ML estimates for known or invented materials (not calculations)

Formula & Space group & System & Theory & Remark & Transition level above valence band (0/-1) [eV] \\
\hline
Sr$_9$Pt$_4$Se$_6$O$_{29}$ & No. 14 & substitutional N on the O site & ML-DD-RSH-CAM & further charges may be stable & 3.00 \\
CdBeSe2 & Pmc21 & Se vacancy & ML-HSE06 hybrid DFT & further charges may be stable & 2.45 \\
CdBe3S4 & R3m & Cd on S's site & ML-HSE06 hybrid DFT & further charges may be stable & 2.79 \\
Ga$_4$TiO$_8$ & No. 12 & O vacancy & ML-r2SCAN with HSE06 band edges & further charges may be stable & 3.75 \\
Zr$_2$Pt$_2$GaSb & No. 122 & substitutional C on the Sb site & ML-r2SCAN with HSE06 band edges & further charges may be stable & 0.29 \\
Zn2TeS & I-42d & Zn vacancy & ML-r2SCAN+rVV10 with HSE06 band edges & further charges may be stable & 0.49 \\
InAlP2 & I-42d & Au on In's site & ML-r2SCAN+rVV10 with HSE06 band edges & further charges may be stable & 0.75 \\
ZnAl$_6$GeP$_8$ & No. 31 & P vacancy & ML-r2SCAN with HSE06 band edges & further charges may be stable & 1.41 \\
Ga2TeS2 & I41md & S vacancy & ML-r2SCAN+rVV10 with HSE06 band edges & further charges may be stable & 1.97 \\
Tl$_4$Sn$_3$O$_{12}$ & No. 1 & substitutional Mg on the Tl site & ML-r2SCAN with HSE06 band edges & further charges may be stable & 0.72 \\
iridium diphosphide (IrP$_2$) & No. 14 & substitutional O on the P site & ML-DD-RSH-CAM & further charges may be stable & 0.97 \\
Ca$_4$Sb$_6$Se$_{19}$ & No. 2 & substitutional Na on the Ca site & ML-r2SCAN with HSE06 band edges & further charges may be stable & 0.20 \\
NaBaAgSiTe$_4$ & No. 82 & substitutional N on the Te site & ML-HSE06 hybrid DFT & further charges may be stable & 0.06 \\
Ag$_2$Ga$_2$Se$_3$O & No. 5 & O vacancy & ML-r2SCAN with HSE06 band edges & further charges may be stable & 1.31 \\
ordered Sr$_{0.5}$Ba$_{1.5}$Si & No. 26 & substitutional Li on the Sr site & ML-HSE06 hybrid DFT & further charges may be stable & 0.00 \\
Sb$_2$AsS$_2$ & No. 12 & substitutional C on the S site & ML-HSE06 hybrid DFT & further charges may be stable & 0.09 \\